In place of calculations or measurements, all entries below give a machine-learned model's estimate of what the named method would yield. Some random noise has been added.

The surrogate HSE06 functional places the binding energy (energy released when two neutral defects form a neutral pair) for the nearest-neighbour configuration of the W interstitial and an extra Sc atom between lattice sites in rutile GeO2 at about 0.0 eV.
For a single Al interstitial in the first coordination shell of a single Bi atom replacing O in La2O3 (remark: all defects neutral), the defect-defect binding energy expected from surrogate HSE06 is 3.01 eV.
Evaluating the neutral-pair binding energy for an interstitial Li atom directly beside Se on the N sublattice in GaN (P63mc) with surrogate HSE06 gives 0.3 eV.
The value we adopt for the surrogate HSE06 neutral-state binding energy of an interstitial Zr atom adjacent to the Se_S substitutional defect in ZnS is 0.7 eV.
Method: surrogate HSE06; property: binding energy (energy released when two neutral defects form a neutral pair); structure: Si occupying one O site immediately neighbouring Bi on the O sublattice in cuprite Cu2O; value: about -0.3 eV.
Our surrogate HSE06 estimate of the binding energy (cost of moving the two defects far apart, all species neutral) for a complex of substitutional H on the O site and a single Co atom replacing Ti at nearest-neighbour separation in rutile TiO2 is 1.0 eV.
For the defect-defect binding energy of the nearest-neighbour pair of Al on the Zn sublattice and one Li atom in an interstitial position in zinc-blende ZnS (remark: all defects neutral), surrogate HSE06 yields about 0.46 eV.
The defect-defect binding energy obtained with surrogate HSE06 for the first-neighbour pair formed by the Pd adatom and one vanadium atom adsorbed on the sheet in monolayer WS2 (remark: all defects neutral) is about 2.0 eV.
For a defect pair in monolayer MoS2 with Cl substituting for S next to one O atom in place of a host S atom, we find the surrogate HSE06 pair stabilization energy (energy saved by combining two neutral defects into a neutral complex) to be 0.8 eV.
Based on surrogate HSE06, the neutral binding energy (referenced to the two isolated neutral defects, positive if pairing is favoured) for the first-neighbour pair formed by substitutional Nb on the Ti site and a single Cr interstitial in TiO2 (P42/mnm) is estimated at 0.2 eV.
Within surrogate HSE06, the binding energy (cost of moving the two defects far apart, all species neutral) for cuprite Cu2O containing the P_Cu substitutional defect and a single Pt atom replacing Cu as nearest neighbours comes to 1.06 eV.
Within surrogate HSE06, the neutral complex binding energy for Cu on the Ca sublattice and Sr at a site normally held by Ca side by side in CaF2 (Fm-3m) comes to 1.4 eV.
